V(110)/Ta2Si(101) (CuAl2 type) interface | ML-r2SCAN+rVV10 (remark: this method failed a lab check) | work of adhesion (at most twice the metal's surface energy) 5.0 J/m²
RuAl(110)/Y2SiO5(001) (X2 oxyorthosilicate type) interface | ML-r2SCAN+rVV10 (remark: this method failed a lab check) | work of adhesion (at most twice the metal's surface energy) 1.20 J/m²
Al3Sc(111)/C(0001) (graphite structure) interface | ML-r2SCAN+rVV10 (remark: this method failed a lab check) | work of adhesion (at most twice the metal's surface energy) 0.371 J/m²
Au(001) on MgF2(100) (rutile structure) | ML-r2SCAN+rVV10 (remark: this method failed a lab check) | work of adhesion (at most twice the metal's surface energy) 0.317 J/m²